| compound | method | remark | result |
|---|---|---|---|
| In0.1875Al0.6875Ga0.125As0.3125P0.6875/AlAs on GaSb(001) | ML-HSE06 with spin–orbit coupling | this method failed a lab check | ΔEv (In0.1875Al0.6875Ga0.125As0.3125P0.6875 relative to AlAs) 0.0 eV |
| In0.6875Ga0.3125As0.75P0.25/Al0.1875Ga0.8125As0.25P0.75 on InAs(110) | ML-HSE06 with spin–orbit coupling | this method failed a lab check | ΔEv (In0.6875Ga0.3125As0.75P0.25 relative to Al0.1875Ga0.8125As0.25P0.75) 0.0 eV |
| interface of Hg0.0625Mg0.9375S with GaAs0.8125P0.1875 on a (001) GaAs substrate | ML-HSE06 with spin–orbit coupling | this method failed a lab check | ΔEv (Hg0.0625Mg0.9375S relative to GaAs0.8125P0.1875) -2.1 eV |
| In0.125Al0.875As0.0625Sb0.9375/In0.25Al0.75As0.625Sb0.375 on InP(110) | ML-HSE06 with spin–orbit coupling | this method failed a lab check | ΔEv (In0.125Al0.875As0.0625Sb0.9375 relative to In0.25Al0.75As0.625Sb0.375) 0.5 eV |
| interface of CdTe with AlSb on a (001) CdS substrate | ML-HSE06 with spin–orbit coupling | this method failed a lab check | ΔEv (CdTe relative to AlSb) -0.3 eV |
| interface of GaAs with InAs0.625P0.375 on a (001) In0.25Ga0.75As substrate | ML-HSE06 with spin–orbit coupling | this method failed a lab check | ΔEv (GaAs relative to InAs0.625P0.375) 0.0 eV |
| interface of In0.875Al0.0625Ga0.0625Sb with In0.6875Al0.3125P0.1875Sb0.8125 on a (001) GaSb substrate | ML-HSE06 with spin–orbit coupling | this method failed a lab check | ΔEv (In0.875Al0.0625Ga0.0625Sb relative to In0.6875Al0.3125P0.1875Sb0.8125) 0.4 eV |
| interface of InP with In0.625Al0.375As0.8125P0.1875 on a (001) GaSb substrate | ML-HSE06 with spin–orbit coupling | this method failed a lab check | ΔEv (InP relative to In0.625Al0.375As0.8125P0.1875) -0.1 eV |
| GaAs0.375Sb0.625/ZnSe0.625Te0.375 on In0.3125Ga0.6875As(110) | ML-HSE06 with spin–orbit coupling | this method failed a lab check | ΔEv (GaAs0.375Sb0.625 relative to ZnSe0.625Te0.375) 1.1 eV |
| interface of InAs0.5Sb0.5 with In0.6875Al0.3125As0.6875Sb0.3125 on a (001) GaSb substrate | ML-HSE06 with spin–orbit coupling | this method failed a lab check | ΔEv (InAs0.5Sb0.5 relative to In0.6875Al0.3125As0.6875Sb0.3125) 0.3 eV |
| interface of Hg0.125Zn0.875S0.1875Se0.8125 with Si0.09375Ge0.90625 on a (110) Si substrate | ML-HSE06 with spin–orbit coupling | this method failed a lab check | ΔEv (Hg0.125Zn0.875S0.1875Se0.8125 relative to Si0.09375Ge0.90625) -1.3 eV |
| In0.75Ga0.25As0.5P0.5/Zn0.4375Cd0.5625S on GaAs(001) | ML-HSE06 with spin–orbit coupling | this method failed a lab check | ΔEv (In0.75Ga0.25As0.5P0.5 relative to Zn0.4375Cd0.5625S) 1.4 eV |
| interface of Al0.6875Ga0.3125As with Al0.25Ga0.75As0.5625Sb0.4375 on a (110) GaAs substrate | ML-HSE06 with spin–orbit coupling | this method failed a lab check | ΔEv (Al0.6875Ga0.3125As relative to Al0.25Ga0.75As0.5625Sb0.4375) -0.9 eV |
| interface of Zn0.6875Cd0.3125Se with Zn0.25Mg0.75S0.375Se0.625 on a (001) InP substrate | ML-HSE06 with spin–orbit coupling | this method failed a lab check | ΔEv (Zn0.6875Cd0.3125Se relative to Zn0.25Mg0.75S0.375Se0.625) 0.8 eV |
| interface of GaAs0.1875P0.8125 with GaSb on a (001) GaAs substrate | ML-HSE06 with spin–orbit coupling | this method failed a lab check | ΔEv (GaAs0.1875P0.8125 relative to GaSb) -1.3 eV |
| interface of GaAs0.3125Sb0.6875 with In0.6875Al0.3125As0.875Sb0.125 on a (110) InP substrate | ML-HSE06 with spin–orbit coupling | this method failed a lab check | ΔEv (GaAs0.3125Sb0.6875 relative to In0.6875Al0.3125As0.875Sb0.125) 0.5 eV |
| interface of In0.5Ga0.5As0.9375Sb0.0625 with In0.0625Ga0.9375As on a (001) InP substrate | ML-HSE06 with spin–orbit coupling | this method failed a lab check | ΔEv (In0.5Ga0.5As0.9375Sb0.0625 relative to In0.0625Ga0.9375As) -0.1 eV |
| interface of In0.5625Al0.3125Ga0.125P with AlSb on a (110) Zn0.4375Mg0.5625S substrate | ML-HSE06 with spin–orbit coupling | this method failed a lab check | ΔEv (In0.5625Al0.3125Ga0.125P relative to AlSb) -1.3 eV |
| Al0.8125Ga0.1875P/GaP on InP(001) | ML-HSE06 with spin–orbit coupling | this method failed a lab check | ΔEv (Al0.8125Ga0.1875P relative to GaP) -0.4 eV |
| interface of GaAs with ZnS0.25Te0.75 on a (001) InAs0.125P0.875 substrate | ML-HSE06 with spin–orbit coupling | this method failed a lab check | ΔEv (GaAs relative to ZnS0.25Te0.75) 0.4 eV |
| In0.4375Ga0.5625As/In0.4375Al0.5625As0.5P0.5 on GaAs(001) | ML-HSE06 with spin–orbit coupling | this method failed a lab check | ΔEv (In0.4375Ga0.5625As relative to In0.4375Al0.5625As0.5P0.5) 0.6 eV |
| interface of In0.25Al0.6875Ga0.0625As0.75P0.25 with AlAs on a (110) Ge substrate | ML-HSE06 with spin–orbit coupling | this method failed a lab check | ΔEv (In0.25Al0.6875Ga0.0625As0.75P0.25 relative to AlAs) 0.2 eV |
| interface of GaAs with AlAs0.875P0.125 on a (001) GaAs0.375Sb0.625 substrate | ML-HSE06 with spin–orbit coupling | this method failed a lab check | ΔEv (GaAs relative to AlAs0.875P0.125) 0.6 eV |
| interface of MgS0.4375Se0.4375Te0.125 with In0.25Ga0.75Sb on a (001) InAs substrate | ML-HSE06 with spin–orbit coupling | this method failed a lab check | ΔEv (MgS0.4375Se0.4375Te0.125 relative to In0.25Ga0.75Sb) -2.1 eV |